Ba$_3$CaIrO$_6$ in R-3c, no. 167
functional: ML-HSE06
high-frequency relative permittivity: 4.4

BeAl2VO6 in P21/c
functional: ML-r2SCAN+U and HSE06
high-frequency relative permittivity: 4.1

Ca$_2$MgN$_2$ in Cmc2$_1$, no. 36
functional: ML-r²SCAN
high-frequency relative permittivity: 5.4

YAl2N3 in Cm
functional: ML-r2SCANh
high-frequency relative permittivity: 5.0

BaZnAs$_2$O$_5$ in P3$_2$21, no. 154
functional: ML-r2SCAN and HSE06
high-frequency relative permittivity: 3.3

K$_2$MgZnF$_6$ in P4/mmm, no. 123
functional: ML-r²SCAN
high-frequency relative permittivity: 2.1

Hg2Mn3O8 in C2/m
functional: ML-r2SCAN+U and HSE06
high-frequency relative permittivity: 6.3

LaTaCo2Sb2 in P2
functional: ML-r²SCAN
high-frequency relative permittivity: 20

K$_2$N$_2$SO$_5$ in Pnma, no. 62
functional: ML-HSE06
high-frequency relative permittivity: 2.2

C$_{12}$H$_{14}$O$_5$S in P-1, no. 2
functional: ML-r²SCAN
high-frequency relative permittivity: 2.8

Ga$_5$CuSb$_2$Te$_{11}$ in R3, no. 146
functional: ML-r²SCAN
electronic contribution to the dielectric constant from r2SCAN: 13

SrZn$_2$Ga$_2$N$_4$ in P1, no. 1
functional: ML-HSE06
high-frequency relative permittivity: 5.7

ZnPdAs2O6 in P1
functional: ML-r²SCAN
high-frequency relative permittivity: 4.3

LuTl$_5$Sb$_2$O$_9$ in P-3m1, no. 164
functional: ML-r²SCAN
electronic contribution to the dielectric constant from r2SCAN: 5.2

Na$_2$LaBiSe$_4$ in P2/m, no. 10
functional: ML-r²SCAN
electronic contribution to the dielectric constant from r2SCAN: 7.0

Al2CdSiSe5 in P1
functional: ML-r²SCAN
electronic contribution to the dielectric constant from r2SCAN: 6.0